Surrogate-model predictions

ML-predicted HSE06 run on m-HfO2, (Cr_i + Ba_Hf) complex (remark: shallow levels aren't counted) finished: ε(2+/1+) − E_v = 1.57 eV